Ga₂PdAg [Pnma] by ML-DFT (r2SCAN) -> CIELAB lightness 84.6
Ba₂Sr₅ [C2/m] by ML-DFT (r2SCAN) -> CIELAB lightness 85.1
V₂TeB₂ [Cmmm] by ML-DFT (r2SCAN) -> CIELAB lightness 74.3
hexagonal ErPdAl by ML-DFT (r2SCAN) -> CIELAB lightness 75.3
LaMg₆Ga₃Au₉ [Fmm2] by ML-DFT (r2SCAN) -> CIELAB lightness 87.4
Ti₃Ga₂As [P4/mmm] by ML-DFT (r2SCAN) -> CIELAB lightness 75.3
MoAlRu₂ [P4/mmm] by ML-DFT (r2SCAN) -> CIELAB lightness 80.3
DySb [Fm-3m] by ML-DFT (r2SCAN) -> CIELAB lightness 68.3
Sr₄Be₄Cu₃Sn₈Pt₅ [Amm2] by ML-DFT (r2SCAN) -> CIELAB lightness 76.5
Ag₇Au₅ [Pmm2] by ML-DFT (r2SCAN) -> CIELAB lightness 93.9
F₃Au₂As₄ [C2/m] by ML-DFT (r2SCAN) -> CIELAB lightness 68.0
Zr₄CoAs₂Se [P2/m] by ML-DFT (r2SCAN) -> CIELAB lightness 71.6
Mg₂Cu₃Al [P6₃/mmc] by ML-DFT (r2SCAN) -> CIELAB lightness 87.2
TeCu₅Au₂ [I4/mmm] by ML-DFT (r2SCAN) -> CIELAB lightness 81.5
ScTa2Ti2P4WC2 [P1] by ML-DFT (r2SCAN) -> CIELAB lightness 75.3
ScMg₂Cu₂Ga₂ [R3̄m] by ML-DFT (r2SCAN) -> CIELAB lightness 74.0